# A fitted model's guesses for materials that may not exist (not calculations)

With ML-r²SCAN+rVV10, we obtain for Mg$_{2}$Si(111) (Fm$\bar{3}$m)/Os(0001) (P6$_{3}$/mmc) (remark: this method failed a lab check) a work of separation of 2.59 J/m².
Calculations on Ti$_{2}$BiAgO$_{6}$ in Pmm2, orthorhombic with ML-DFT-r2SCAN yield a formation energy of -2.35 eV/atom.